{"formula": "PtTl2Se2", "sg": "Cmc21", "case": "interstitial Tl (Tl_i)", "xc": "ML-HSE06", "remark": "further charges may be stable", "transition level above valence band (+1/0) [eV]": 0.7}